Values estimated by a neural network for possibly hypothetical materials (not calculations):

Compound; Space group; Method; Remark; Top optical phonon [cm⁻¹]
BAlSbAs; R3m, no. 160; ML-r²SCAN+rVV10; without LO-TO splitting; 626
Y2C; I41/amd, no. 141; ML-DFT-r2SCAN; without LO-TO splitting; 397
Cs2ZnCrGe2S7; Fddd, no. 70; ML-r²SCAN+rVV10; without LO-TO splitting; 426
ZnHfTa2O8; C2/c, no. 15; ML-DFT-HSE06; without LO-TO splitting; 869